Properties predicted by machine learning for known or invented materials (not simulated directly).

La6SSe5 (C2/m) / ML-DFT-r2SCAN / color coordinate L* 54.9
orthorhombic MgCs₂Si (Cmcm, orthorhombic) / ML-HSE06+D3 / estimated direct gap E_g^dir 0.77 eV
rhombohedral YLi₂KCl₆ (R3, rhombohedral) / ML-r2SCAN+rVV10 / hole effective mass along the c axis 6.0 m_0
TaAlAu (C2/c) / ML-DFT-r2SCAN / C66 80.0 GPa